Machine-learning estimates, not calculations

Formula, Method, Work of separation (WoS) [J/m2]
triclinic HfZrO4(001) [baddeleyite (001)]/rhombohedral NaN3(01-12) stack, estimated r²SCAN+rVV10, 0.77
orthorhombic ZrSi(001)/tetragonal Ta5Si3(110) stack, estimated r²SCAN+rVV10, 4.29